These calculated values have been blurred a little, so none is exact.

The approximate r2SCAN meta-GGA functional places the per-defect segregation energy for a (10-12) grain boundary in Ru with C in hole 3 and S for its tight atom at -0.85 eV.
Question: For a substitutional Be impurity (Al or Ga site) at the AlAs/GaAs(001) interface (1.56×10¹⁴ per cm²), what is the bulk-to-interface segregation energy ΔE_seg (AlAs bulk reference) in approximate r2SCAN meta-GGA? Answer: -0.32 eV.
As for Co(i) diffusion in trigonal La2O3 (P-3m1, no. 164, hexagonal, net charge 0, unpaired electrons: 1), the Em in the (0 0 1) plane with approximate HSE06 hybrid DFT comes out at 1.0 eV.
Q: What is the approximate HSE06 hybrid DFT bulk-to-interface segregation energy ΔE_seg (In0.5Ga0.5P bulk reference) for substitutional Fe on the Al, Ga or In site at the In0.5Al0.5P/In0.5Ga0.5P(001) heterointerface (1.55×10¹⁴ per cm²)? A: 0.01 eV.
[approximate HSE06 hybrid DFT] The binding energy (isolated defects minus complex) for neutral pair from neutral constituents for C on O's site next to interstitial Na in alpha-quartz SiO2 (P3221) is about 4.0 eV.
When a complex of Cl at the Te position and N at the Te position in ZnTe is treated with approximate HSE06 hybrid DFT, the binding energy (isolated defects minus complex) for neutral pair from neutral constituents is 2.8 eV.
Using approximate PBE0, we find that the transition level ε(4+/3+) measured from the VBM for a complex of Al at the Ga position and N at the O position in monoclinic Ga2O3 (remark: Al_Ga–N_O(+4) has rearranged away from the named sites; Al_Ga–N_O(+3) has rearranged away from the named sites; the host may rearrange around Al_Ga–N_O(+4)) is about 1.65 eV.
Modelling Ta(i) diffusion in rhombohedral AlLaO3 (R-3c, no. 167, rhombohedral, net charge +5) (remark: In r2SCAN a form with the displaced host atom further from the guest, or the host further rearranged, lies up to 0.7 eV below the lowest compact form) with approximate r2SCAN meta-GGA, one finds that the E_mig for 3D diffusion is about 3.9 eV.
Approximate HSE06 hybrid DFT E_mig for 3D diffusion for Si(i) diffusion in GaP (net charge 0): about 1.1 eV.
For reference, the approximate r²SCAN+rVV10 with HSE06 band edges band offset CBM(film) − CBM(substrate) for a V2Se9(110)/Rb2HgO2(001) stack is about -2.3 eV.
The approximate r2SCAN meta-GGA result for the energy on the substitutional site in the interior of Si relative to the main interface site of substitutional Mg on Ge or Si sites at the Ge/Si(001) interface (1.69×10¹⁴ per cm²) is 1.05 eV.
For the Em in the (0 0 1) plane for Ta(i) diffusion in tetragonal TiO2 (P4_2/mnm, no. 136, rutile, net charge +5) (remark: r2SCAN's barrier changed by -0.34 eV from the smaller supercell to the larger, so it may not be converged in the cell's size; In r2SCAN another form that isn't compact lies up to 0.2 eV below the one that the barrier counts from), the approximate r2SCAN meta-GGA value is 0.96 eV.
For a complex of Al at the Ga position and a vacancy on the Ga sublattice in monoclinic ZnGaInO4 (P2/m, no. 10, an ordered alloy) (remark: the host may rearrange around Al_Ga–v_Ga(0); Al_Ga–v_Ga can rearrange into a lower defect), we find the approximate PBE0 transition level ε(0/2−) measured from the VBM to be 1.8 eV.
The metastable transition level ε(6+/5+) measured down from the CBM for a complex of Al at the Zr position and N at the O position in monoclinic ZrO2 (remark: Al_Zr–N_O(+6) has rearranged away from the named sites; Al_Zr–N_O(+6) may not be converged), according to approximate HSE06 hybrid DFT, is 4.16 eV.
The approximate r²SCAN+rVV10 with HSE06 band edges result for the band offset CBM(top layer) − CBM(bottom layer) of monolayer GaGeTe stacked on monolayer PtSeS is 0.76 eV.
